Approximate values: calculated results with some random noise added.

[approximate HSE] The metastable transition level below conduction band (-1/-2) for a Be–H defect pair (Be_B–Hᵢ) in cubic boron nitride (F4̄3m, #216) is about 1.5 eV.
For a Ta–vacancy defect pair (Ta_Hf–V_O) in monoclinic HZO (Pc, #7, modeled as an ordered alloy), we find the approximate HSE metastable transition level below conduction band (+3/+2) to be 2.23 eV.
In the approximate HSE description of an As–Cl defect pair (As_Si–Clᵢ) in silicon, the metastable transition level below conduction band (+2/+1) is about 0.6 eV.
In approximate HSE, the metastable transition level below conduction band (0/-1) associated with a vacancy of Ge next to a vacancy of O in α-quartz GeO2 (P3121) (remark: the host may rearrange around v_Ge–v_O(0); v_Ge–v_O(0) may not be converged; v_Ge–v_O can rearrange into a lower defect) is 1.73 eV.
The approximate HSE number for the metastable transition level below conduction band (-1/-2) of O on N's site next to interstitial H in Si2N2O (Cmc21) (remark: the host may rearrange around O_N–H_i(-2)) is about 1.50 eV.
Checked the approximate HSE metastable transition level below conduction band (0/-1) for an O–O defect pair (O_F–O_F) in fluorite calcium fluoride and got about 3.66 eV.
Approximate HSE | As on Si's site next to Sn on Si's site in alpha-quartz SiO2 (P3221) (remark: the host may rearrange around As_Si–Sn_Si(-1)) | metastable transition level below conduction band (0/-1) | about 4.43 eV
Evaluating the metastable transition level below conduction band (-1/-2) for a F–H defect pair (F_O–Hᵢ) in o-hafnium oxide (Pca2₁, #29) with approximate HSE gives about 1.0 eV.
Using approximate HSE, we find that the metastable transition level below conduction band (-1/-2) for a C–vacancy defect pair (C_B–V_N) in h-boron nitride (remark: C_B–v_N can rearrange into a lower defect) is 1.83 eV.
The approximate HSE number for the metastable transition level below conduction band (0/-1) of a La–Y defect pair (La_Zr–Y_Zr) in monoclinic zirconia is 3.7 eV.
For B on Si's site next to P on Si's site in α-quartz SiO2 (P3221), the approximate HSE metastable transition level below conduction band (0/-1) is 0.0 eV.
Approximate HSE puts the metastable transition level below conduction band (-1/-2) for Ga on Sn's site next to Na on Sn's site in alpha-SnO (P4/nmm) at about 0.7 eV.
For the metastable transition level below conduction band (-3/-4) for an O–O defect pair (Oᵢ–Oᵢ) in monoclinic HZO (Pc, #7, modeled as an ordered alloy) (remark: O_i–O_i(-4) may not be converged), the approximate HSE value is 4.01 eV.
Turning to a C–Zn defect pair (C_N–Zn_Al) in aluminum nitride (remark: C_N–Zn_Al(+3) has rearranged away from the named sites), the approximate HSE metastable transition level below conduction band (+3/+2) amounts to about 4.5 eV.
